Estimates from a network trained on simulations for materials that may not exist

CaIn2N2 (space group R-3m) was studied in ML-r2SCAN, where its birefringence equals 0.215.
Ta3V2W (space group Cmmm) was studied in ML-r2SCAN, where its largest local moment equals 1.43 μB.
TiInGa4Ir3Pt3 (space group P-3m1) was studied in ML-r2SCAN, where its Fermi-level density of states g(EF) in the presence of SOC equals 0.357 per eV per atom.
NdHfSbO6 (space group P-31c) was studied in ML-r2SCAN, where its vibrational free energy F_vib at T = 200 K equals 54.1 meV per atom.
Cs2NaInAs2 (space group Ibam) (calculated at 300 K) was studied in ML-r2SCAN+rVV10, where its percent of lattice heat conduction due to interband phonon tunneling equals 6.4.
Lanthanum on the barium site in Ba3Te2O9 (space group P63/mmc) (in the growth regime where the defect forms most readily) was studied in ML-r2SCAN with HSE06 band edges (remark: further charges may be stable), where its formation energy (charge +1, Fermi level at VBM) equals -1.89 eV.
Within ML-HSE06, Al2Si2Se7 (space group C2) is found to have an estimated Eg (with SOC) of 2.87 eV.
the rhombohedral ScAlCO(01-12)/rhombohedral RbHoSe2(0001) heterointerface was studied in ML-r2SCAN+rVV10 with HSE06 band edges (remark: 4f levels left out), where its CBM of the film relative to the substrate equals -2.05 eV.
Within ML-r2SCAN, MoCo2Ir (space group Cmcm) is found to have a single-crystal elastic constant C33 of 490 GPa.
Within ML-r2SCAN+rVV10, MgIn4SnS8 (space group R3m) is found to have an E of 49.6 GPa.
Within ML-r2SCAN+rVV10, CsAcSnSe3 (space group P21/m) is found to have a single-crystal elastic constant C33 of 38 GPa.
Within ML-r2SCAN, K4VO4(OH) (space group Pnma) is found to have a ZPE of 75 meV per atom.
Within ML-r2SCAN+rVV10, the (001) ordered In0.75Al0.25Sb surface (space group I-42m) is found to have a mean of the two principal surface stresses (tension positive) of 0.57 N/m.
C8H14CuN4O6 (space group P21) was studied in ML-r2SCAN+rVV10 shifted to the HSE06 gap, where its photon energy hν at the 1 per micron onset of direct absorption equals 4.44 eV.
Within ML-r2SCAN, ZrTi3Si2Pb2O16 (space group P-1) is found to have a ρ of 5.78 g cm⁻³.
Within ML-r2SCAN+rVV10, SrSc2Se4 (space group P-62m) is found to have a specific heat at constant volume at 298 K of 0.336 J/g·K.